Machine-learning estimates, not calculations

We ran ML-estimated HSE06 on an I_O substitution beside a Be atom occupying a Zn site in crystalline InGaZnO4, with Ga and Zn ordered in rows and found that its E_B (neutral) is 0.74 eV.
We ran ML-predicted HSE06 on Zr replacing a Sr atom next to a Cr atom at an interstitial site in tetragonal SrTiO3 (remark: shallow levels aren't counted) and found that its +4/+3 level, VBM-referenced is 2.1 eV.
When F in place of one O atom paired with a Be atom at an interstitial site in hafnon (HfSiO4) is calculated with ML-predicted HSE06 (remark: shallow levels aren't counted), the depth of the +1/-1 level below the CBM is 1.62 eV.
We ran ML-HSE06 on the Li_Ga-W_In pair in In0.5Ga0.5As, with In and Ga in alternate (001) planes (the real alloy is mostly random) (remark: shallow levels aren't counted) and found that its transition level for +1/0 relative to the VBM is 0.4 eV.
When the nearest-neighbour configuration of O at a site normally held by Be and a single P atom replacing Be in wurtzite BeO is calculated with surrogate HSE06 (remark: shallow levels aren't counted), the location of ε(-1/-3) above the valence band edge is 7.29 eV.
When P on O's site next to Te on O's site in monoclinic ZrO2 is calculated with estimated HSE06, the binding energy for E_F pinned at mid-gap is 1.45 eV.
We ran surrogate HSE06 on substitutional Sc on the Zn site in the first coordination shell of one Li atom in an interstitial position in zincite (ZnO) and found that its fixed-charge binding energy for Sc_Zn(+1) + Li_i(+1) → Sc_Zn–Li_i(+2) is -0.5 eV.
We ran surrogate HSE06 on the nearest-neighbour configuration of Ag substituting for Si and a single F interstitial in silicon and found that its charge-neutral pair binding energy is 1.47 eV.